In place of calculations or measurements, all entries below give a machine-learned model's estimate of what the named method would yield. Some random noise has been added.

Question: For the silver-selenium pair (Ag_i–Se_Ge) in diamond-cubic Ge (Fd-3m), what is the binding energy (positive if they attract) (between neutral defects) in surrogate DFT-HSE06? Answer: about 0.51 eV.
When the vacancy-dopant cluster SnV in Si after capturing Ta at an interstitial site (remark: all defects neutral) is treated with surrogate DFT-HSE06, the interstitial-to-cluster binding energy is 2.5 eV.
With the surrogate DFT-HSE06 functional, the binding energy Eb (energy cost of separating the pair) for neutral defects for the Ba_Si-Co_Si associate in Si works out to 1.5 eV.
If surrogate DFT-HSE06 is used for the vacancy-centred SbSnV cluster in elemental silicon (remark: all defects neutral), the resulting overall binding energy is about 2.51 eV.
For the Ti interstitial added to a vacancy with two Ga on neighbouring lattice sites in diamond-cubic germanium (remark: all defects neutral), the binding energy of the added interstitial at the surrogate DFT-HSE06 level of theory is about 2.7 eV.
